Surrogate-model predictions for known or invented materials (not calculations).

When SrF2 (110) covered by Ni (001) is calculated with ML-r2SCAN+rVV10 with HSE06 band edges, the ΦBn is 3.69 eV.
We ran ML-HSE06 + spin-orbit coupling on the interface of In0.625Al0.375P with GaAs on a (001) GaSb substrate (remark: this method failed a lab check) and found that its valence-band offset (In0.625Al0.375P minus GaAs) is -0.61 eV.
We ran ML-r2SCAN meta-GGA on LiAlSiO4 (#173) and found that its rigidity modulus is 45.9 GPa.
When a-Al–As–Se (9 at.% Al, 36 at.% As and 55 at.% Se) is calculated with ML-r2SCAN+rVV10 (remark: a learned potential made the glass), the E_form is -0.19 eV per atom.
We ran an ML model of an optimally tuned hybrid on HgP6ON10 (#12) and found that its predicted Eg is 4.59 eV.
We ran ML-r2SCAN meta-GGA on a neutral Te vacancy in Rb3Al14Sb9Te8S (Pmn21) (Te-rich) and found that its ΔEf is 2.85 eV.
When Ga2GeS (P-4m2) is calculated with ML-HSEsol (remark: without LO-TO splitting), the top zone-centre optical mode is 313 cm⁻¹.
We ran ML-r2SCAN+rVV10 with HSE06 band edges on single-layer MoSSe (S side down) supported on Fe (110) (remark: this method failed a lab check) and found that its ΦBn is 0.63 eV.
When a neutral vacancy on the zirconium sublattice (V(Zr)) in BaY2Zr6N9 (#12) (Zr-rich limit) is calculated with ML-r2SCAN meta-GGA, the ΔEf is 3.15 eV.
We ran ML-r2SCAN+rVV10 on the Sb2S3 (100) [Pnma]/CaF2 (111) [Fm-3m] interface (remark: this method failed a lab check) and found that its separation work is 0.22 J/m2.
When SrCaAlTaO6 (#146) is calculated with ML-HSE06 hybrid DFT, the predicted Eg is 5.65 eV.
We ran ML-r2SCAN+rVV10 with HSE06 band edges on a V2AlC (0001) [P63/mmc] contact on AlN (11-20) [P63mc], lattice match 4 (remark: this method failed a lab check) and found that its ΦBn is 2.27 eV.
We ran ML-r2SCAN meta-GGA on Y5PtS4 (I4/mmm) and found that its rigidity modulus is 48.4 GPa.
We ran ML-r2SCAN+rVV10 with HSE06 band edges on a film of La2O2S (0001) [P-3m1] on SrCaSn (100) [Pnma] and found that its valence-band offset (La2O2S minus SrCaSn) is -3.35 eV.
When Sc2Ti2Ni9SnRh4 (#38) is calculated with ML-r2SCAN meta-GGA, the free-carrier plasma frequency is 2.76 eV.
When Y2Ga3Fe (Pmm2) is calculated with ML-r2SCAN meta-GGA, the resistivity ρ at 300 K is 57 μΩ cm.
When SrZr0.75Sn0.25O3/Ba0.5Sr0.5ZrO3 on K0.5Na0.5TaO3(001) is calculated with an ML model of a dielectric-dependent hybrid + spin-orbit coupling (remark: this method failed a lab check), the valence-band offset (SrZr0.75Sn0.25O3 minus Ba0.5Sr0.5ZrO3) is -0.14 eV.
When zinc incorporated on the indium sublattice (Zn(In)) in ordered InAs0.75P0.25 (#215) is calculated with ML-DD-RSH-CAM (remark: further charges may be stable), the charge-state transition level (0/1-) referenced to the VBM is 0.00 eV.
When amorphous Ba59Pb41 oxide is calculated with ML-r2SCAN+rVV10 (remark: a learned potential made the glass), the Young's modulus is 31.1 GPa.
We ran ML-r2SCAN meta-GGA on InP (001) covered by ErS and found that its interface energy E_int is 0.12 J/m2.
When SrHfO3 (001) covered by Sn (100) is calculated with ML-r2SCAN+rVV10 with HSE06 band edges, the ΦBn is 1.86 eV.
We ran ML-r2SCAN meta-GGA on MgAg4As2 (R-3m) and found that its bulk modulus B0 is 76 GPa.
We ran ML-r2SCAN meta-GGA on YAu6Mn (#166) and found that its bulk modulus B0 is 119 GPa.
When BiIn2S4 (#126) is calculated with ML-r2SCAN meta-GGA, the directionally averaged lattice thermal conductivity κl at 300 K for a monoisotopic composition (Peierls–Boltzmann equation, r2SCAN) is 2.25 W/mK.